Estimated by a model fitted to DFT

Crystal  Functional  Remark  Interface separation energy [J/m2]
Cmcm TiSi2(010) on Pm-3m PrHg(111)  estimated r²SCAN+rVV10  -  2.37
ε-Cu15Si4(110) deposited on face-centered cubic Pd(110)  estimated r²SCAN+rVV10  -  4.15
orthorhombic Cu2GeTe3(121) deposited on hexagonal Tc(0001)  estimated r²SCAN+rVV10  -  2.43
Fm-3m Ag(100) on P6222 TaGe2(10-10)  estimated r²SCAN+rVV10  -  2.01
tetragonal Mo2N(101) deposited on cubic YNiBi(110)  estimated r²SCAN+rVV10  this method failed a lab check: work of separation  2.91
P42/mnm RuO2(110) on C2/m In2Si2O7(010)  estimated r²SCAN+rVV10  this method failed a lab check: work of separation  0.87
hexagonal VP(10-10) deposited on tetragonal Ti5Si4(101)  estimated r²SCAN+rVV10  -  3.3
α-Tl(0001) deposited on 3C-Ag(111)  estimated r²SCAN+rVV10  -  1.41